Calculated results with some random noise added

compound, system, method, migration barrier (in all three dimensions) [eV]
ZnTe, "interstitial Al atoms, q = +1, zinc-blende", approximate HSE06, 1.01